Machine-learning estimates, not calculations

With ML-HSE06, we obtain for a Ti<sub>In</sub>-O<sub>Ga</sub> pair in monoclinic IGZO (space group P2/m) (compositionally ordered alloy) a pair binding energy (O<sub>Ga</sub> (q = -1) + Ti<sub>In</sub> (q = +1) → (O<sub>Ga</sub>-Ti<sub>In</sub>) (q = 0), energy released on pairing) of 0.62 eV.

With surrogate HSE06, we obtain for Fe on Al's site next to a vacancy of O in α-Al2O3 (space group R-3c) (remark: shallow levels aren't counted) a (+1/0) level's depth below the conduction band minimum of 4.4 eV.